Output of a DFT surrogate:

Lu5GaSe5 (lutetium gallium selenide) in No. 12, (11-2) surface / ML-RPBE / DFT-RPBE adsorption energy E_ads of O -1.05 eV
(Nb,Bi)O_x-inserted amorphous SiO2/HfO2 (inserted cations: 50% Nb, 50% Bi) / ML-r2SCAN (remark: a learned potential made the glass; this method failed a lab check; the HfO2 is largely crystalline) / ΔV_th -0.434 V